# Learned estimates of DFT results for real and hypothetical materials (not calculations)

With ML-r2SCAN+U, we obtain for HfAgF5 [C2/c] (remark: without LO-TO splitting) an ω_max(Γ) of 606 cm⁻¹. With ML-r2SCAN, we obtain for YNbO4 [I41/a, no. 88] (remark: without LO-TO splitting) an ω_max(Γ) of 804 cm⁻¹. Calculations on Sr3Ni2Al2F16 [P21, no. 4] with ML-r2SCAN (remark: without LO-TO splitting) yield an ω_max(Γ) of 667 cm⁻¹. Calculations on MgSnGaO4 [P4122, no. 91] with ML-r2SCAN+U (remark: without LO-TO splitting) yield an ω_max(Γ) of 676 cm⁻¹. With ML-r2SCAN, we obtain for YbDyO3 [I-4m2, no. 119] (remark: without LO-TO splitting) an ω_max(Γ) of 560 cm⁻¹. Calculations on BaNdFe2O5 [Pmma, no. 51] with ML-r2SCAN+U (remark: without LO-TO splitting) yield an ω_max(Γ) of 647 cm⁻¹. Calculations on CaBi2Se4 [Cmcm, no. 63] with ML-r2SCAN+rVV10 (remark: without LO-TO splitting) yield an ω_max(Γ) of 213 cm⁻¹. With ML-r2SCAN, we obtain for As2RuH6 [Fm-3m] (remark: without LO-TO splitting) an ω_max(Γ) of 2213 cm⁻¹. With ML-r2SCAN+U, we obtain for BiFeSbTe6 [P312, no. 149] (remark: without LO-TO splitting) an ω_max(Γ) of 198 cm⁻¹. Calculations on RaSr2Zr2O7 [Imm2] with ML-r2SCAN (remark: without LO-TO splitting) yield an ω_max(Γ) of 713 cm⁻¹. With ML-r2SCAN, we obtain for Ca8Zr2BeGeN10 [P-1, no. 2] (remark: without LO-TO splitting) an ω_max(Γ) of 793 cm⁻¹. With ML-r2SCAN+rVV10, we obtain for W3Se2 [I4/mmm, no. 139] (remark: without LO-TO splitting) an ω_max(Γ) of 265 cm⁻¹. With ML-r2SCAN, we obtain for HfFeRhIn [P3m1] (remark: without LO-TO splitting) an ω_max(Γ) of 220 cm⁻¹. With ML-r2SCAN, we obtain for V2Fe3Au5S10 [P-3m1, no. 164] (remark: without LO-TO splitting) an ω_max(Γ) of 422 cm⁻¹. Calculations on BaYCuBO5 [P4mm, no. 99] with ML-r2SCAN+U (remark: without LO-TO splitting) yield an ω_max(Γ) of 1130 cm⁻¹. Calculations on Pr2NCl3 [Pbcn, no. 60] with ML-r2SCAN (remark: without LO-TO splitting) yield an ω_max(Γ) of 593 cm⁻¹. Calculations on Na3Y3NpS8 [R-3m, no. 166] with ML-r2SCAN (remark: without LO-TO splitting) yield an ω_max(Γ) of 298 cm⁻¹. With ML-r2SCAN, we obtain for CaMg6Ga6 [Immm, no. 71] (remark: without LO-TO splitting) an ω_max(Γ) of 282 cm⁻¹. With ML-r2SCAN, we obtain for PdGeF6 [R-3, no. 148] (remark: without LO-TO splitting) an ω_max(Γ) of 635 cm⁻¹. Calculations on SrIn4S7 [Pmmn, no. 59] with ML-r2SCAN+rVV10 (remark: without LO-TO splitting) yield an ω_max(Γ) of 372 cm⁻¹. With ML-r2SCAN+rVV10, we obtain for Al2BiSb [I-42d, no. 122] (remark: without LO-TO splitting) an ω_max(Γ) of 327 cm⁻¹. Calculations on BaGa2B2O7 [Cmcm] with ML-r2SCANh (remark: without LO-TO splitting) yield an ω_max(Γ) of 1363 cm⁻¹. Calculations on GaSbBi [F-43m, no. 216] with ML-r2SCAN+rVV10 (remark: without LO-TO splitting) yield an ω_max(Γ) of 172 cm⁻¹. Calculations on C18H14ClNO4 [P-1, no. 2] with ML-r2SCANh (remark: without LO-TO splitting) yield an ω_max(Γ) of 3164 cm⁻¹. With ML-r2SCAN, we obtain for Ca2SiO4 [Pnma, no. 62] (remark: without LO-TO splitting) an ω_max(Γ) of 945 cm⁻¹. With ML-HSE06, we obtain for NaNbN2 [Cm] (remark: without LO-TO splitting) an ω_max(Γ) of 825 cm⁻¹. Calculations on CdPtF6 [R-3, no. 148] with ML-r2SCAN (remark: without LO-TO splitting) yield an ω_max(Γ) of 613 cm⁻¹. With ML-r2SCAN+rVV10, we obtain for CaV3Ag3Sn2Te9 [R3m, no. 160] (remark: without LO-TO splitting) an ω_max(Γ) of 234 cm⁻¹. Calculations on Sc7V7CoS2O36 [P-1, no. 2] with ML-r2SCAN (remark: without LO-TO splitting) yield an ω_max(Γ) of 1081 cm⁻¹. With ML-r2SCAN+rVV10, we obtain for Cs5UVAgS8 [P1, no. 1] (remark: without LO-TO splitting) an ω_max(Γ) of 452 cm⁻¹. Calculations on ordered Mg0.25Zn0.75O [Cm, no. 8] with ML-r2SCANh (remark: without LO-TO splitting) yield an ω_max(Γ) of 572 cm⁻¹. With ML-HSE06, we obtain for Sm2MgHfO6 [R3, no. 146] (remark: without LO-TO splitting) an ω_max(Γ) of 688 cm⁻¹.